Calculated results with some random noise added

crystal  symmetry  system  functional  remark  result
β-Ga2O3  -  hafnium substituting for gallium adjacent to chlorine substituting for oxygen  approximate HSE06 hybrid DFT  -  association energy (Cl(O)[1+] + Hf(Ga)[1+] → (Cl(O)-Hf(Ga))[2+], energy cost of separating the pair) -0.97 eV
2H-MoS2  -  hydrogen interstitial  approximate HSE06 hybrid DFT  -  (0/1+) level relative to the valence band maximum 1.28 eV
2H-AlN  -  lithium substituting for aluminum adjacent to beryllium substituting for aluminum  approximate HSE06 hybrid DFT  -  (2-/1-) level relative to the valence band maximum 1.18 eV
diamond cubic Si  Fd-3m, #227  substitutional antimony dopant adjacent to a substitutional gold dopant  approximate HSE06 hybrid DFT  -  (0/1+) level relative to the valence band maximum -0.05 eV
rhombohedral AlLaO3  R-3c, #167  migration of the beryllium interstitial, q = +2  approximate r2SCAN meta-GGA  -  E_mig for 3D diffusion 0.31 eV
corundum Al2O3  R-3c, #167  migration of the phosphorus interstitial, q = -1  approximate r2SCAN meta-GGA  -  E_mig for 3D diffusion 1.64 eV
monoclinic HfO2  -  magnesium substituting for hafnium adjacent to lutetium substituting for hafnium  approximate HSE06 hybrid DFT  the host may rearrange around Lu_Hf–Mg_Hf(0); the host may rearrange around Mg_Hf(+1)  association energy (Lu(Hf)[1-] + Mg(Hf)[1+] → (Lu(Hf)-Mg(Hf))[0], energy cost of separating the pair) 0.73 eV
cubic GaSb  -  hydrogen interstitial adjacent to tellurium substituting for antimony  approximate HSE06 hybrid DFT  the host may rearrange around Te_Sb–H_i(0)  association energy (neutral pair from neutral constituents, energy cost of separating the pair) 1.14 eV
4H-SiC  P63mc, #186  vanadium substituting for silicon adjacent to magnesium substituting for silicon  approximate HSE06 hybrid DFT  -  association energy (Mg(Si)[0] + vanadium(Si)[1+] → (Mg(Si)-vanadium(Si))[1+], energy cost of separating the pair) 0.24 eV
α-quartz SiO2  P3221  S on O's site next to a vacancy of Si  approximate HSE06 hybrid DFT  -  (0/2+) level relative to the valence band maximum 4.11 eV
cubic In2O3  -  silicon substituting for indium adjacent to nitrogen substituting for oxygen  approximate HSE06 hybrid DFT  N_O–Si_In(+5) has rearranged away from the named sites; N_O–Si_In(+5) may not be converged; the host may rearrange around N_O–Si_In(+5)  (4+/5+) level relative to the valence band maximum 0.48 eV
wurtzite BeO  -  hydrogen interstitial adjacent to fluorine substituting for oxygen  approximate HSE06 hybrid DFT  some electrons of F_O–H_i(-4) may be the host's own; F_O–H_i(-4) may not be converged  (4-/2-) level relative to the valence band maximum 9 eV
β-Si3N4  -  nitrogen vacancy defect adjacent to a silicon-on-nitrogen antisite defect  approximate HSE06 hybrid DFT  -  (2-/0) level relative to the valence band maximum 3.13 eV
fluorite CaF2  -  hydrogen interstitial adjacent to a hydrogen interstitial  approximate HSE06 hybrid DFT  -  association energy (Fermi level in the middle of the gap, energy cost of separating the pair) 1 eV
monoclinic ZnGaInO4  P2/m, #10  hydrogen interstitial adjacent to nitrogen substituting for oxygen, alloy with ordered site occupancy  approximate HSE06 hybrid DFT  N_O–H_i(+5) may not be converged; N_O(+5) may not be converged  association energy (Fermi level at the valence band maximum, energy cost of separating the pair) -1.75 eV
WS2  P63/mmc  H migration by the interstitial mechanism, bulk 2H, charge -1  approximate r2SCAN meta-GGA  r2SCAN's barrier changed by -0.10 eV from the smaller supercell to the larger, so it may not be converged in the cell's size  E_mig within the (0 0 1) plane 0.49 eV
baddeleyite (ZrO2)  -  scandium substituting for zirconium adjacent to carbon substituting for oxygen  approximate HSE06 hybrid DFT  C_O–Sc_Zr(+3) has rearranged away from the named sites; the host may rearrange around C_O(+4)  association energy (C(O)[4+] + Sc(Zr)[1-] → (C(O)-Sc(Zr))[3+], energy cost of separating the pair) 1.58 eV
rutile GeO2  P42/mnm, #136  migration of the phosphorus interstitial, q = +3  approximate HSE06 hybrid DFT  -  E_mig for 3D diffusion 2.53 eV
wurtzite GaN  P63mc  Si on Ga's site next to a vacancy of Ga  approximate HSE06 hybrid DFT  -  association energy (Si(Ga)[1+] + Vac(Ga)[1-] → (Si(Ga)-Vac(Ga))[0], energy cost of separating the pair) 0.49 eV
cubic C  Fd-3m, #227  substitutional phosphorus dopant adjacent to a substitutional germanium dopant  approximate HSE06 hybrid DFT  -  (0/1+) level relative to the valence band maximum 4.56 eV
zincblende CdTe  -  sodium substituting for cadmium adjacent to indium substituting for cadmium  approximate HSE06 hybrid DFT  -  association energy (In(Cd)[1+] + Na(Cd)[1-] → (In(Cd)-Na(Cd))[0], energy cost of separating the pair) 0.29 eV
ordered zincblende Si0.5Ge0.5  F-43m, #216  migration of the phosphorus interstitial, q = +1  approximate r2SCAN meta-GGA  -  E_mig for 3D diffusion 0.11 eV
zincblende InP  F-43m, #216  beryllium substituting for indium adjacent to beryllium substituting for indium  approximate HSE06 hybrid DFT  the host may rearrange around Be_In–Be_In(0)  association energy (Be(In)[1-] + Be(In)[1-] + 2 h⁺ → (Be(In)-Be(In))[0], energy cost of separating the pair) 0.8 eV
zincblende AlAs  -  aluminum vacancy defect adjacent to beryllium substituting for aluminum  approximate HSE06 hybrid DFT  Be_Al–v_Al can rearrange into a lower defect; v_Al can rearrange into a lower defect  association energy (Fermi level at the conduction band minimum, energy cost of separating the pair) -1.28 eV
wurtzite ZnO  -  indium substituting for zinc adjacent to copper substituting for zinc  approximate HSE06 hybrid DFT  -  association energy (Fermi level at the valence band maximum, energy cost of separating the pair) 0.21 eV
tetragonal HfSiO4  I41/amd, #141  aluminum substituting for silicon  approximate HSE06 hybrid DFT  -  (1-/0) level's depth below the conduction band minimum 6.7 eV
h-BN  P63/mmc  Al on B's site next to Si on B's site  approximate HSE06 hybrid DFT  some electrons of Al_B(-2) may be the host's own  association energy (Fermi level at the conduction band minimum, energy cost of separating the pair) 0.09 eV
diamond-cubic Ge  Fd-3m  Si on Ge's site next to Si on Ge's site  approximate HSE06 hybrid DFT  -  association energy (neutral pair from neutral constituents, energy cost of separating the pair) -0.36 eV
HfZrO4  Pc  Y on Hf's site next to Y on Hf's site, an ordered alloy  approximate HSE06 hybrid DFT  -  association energy (Fermi level in the middle of the gap, energy cost of separating the pair) 0.03 eV
A-type La2O3  -  oxygen vacancy defect adjacent to zirconium substituting for lanthanum  approximate HSE06 hybrid DFT  a level of v_O(-1) may be missing  association energy (Zr(La)[1-] + Vac(O)[1-] → (Zr(La)-Vac(O))[2-], energy cost of separating the pair) 0.32 eV
rutile SnO2  -  nitrogen substituting for oxygen adjacent to fluorine substituting for oxygen  approximate HSE06 hybrid DFT  -  association energy (F(O)[1+] + N(O)[1-] → (F(O)-N(O))[0], energy cost of separating the pair) 0.83 eV
cubic Sc2O3  Ia-3, #206  nitrogen substituting for oxygen adjacent to aluminum substituting for scandium  approximate HSE06 hybrid DFT  the host may rearrange around Al_Sc–N_O(+3)  (2+/3+) level's depth below the conduction band minimum 4.01 eV